an ML model of a learned potential gives amorphous As52La31Au17 oxide a ρ of 4.8 g/cm3.